* WTiZnCa3O9 (P63mc): ML-r2SCAN shifted to the HSE06 gap birefringence at 589 nm 0.029
* Bi2Au3K3 (R-3m): ML-r2SCAN+rVV10 shifted to the HSE06 gap birefringence at 589 nm 0.58
* Au3(VF6)2F6 (P21/c): ML-r2SCAN+rVV10 shifted to the HSE06 gap birefringence at 589 nm 0.220
* PuSrCs2O4 (P1): ML-r2SCAN shifted to the HSE06 gap birefringence at 589 nm 0.105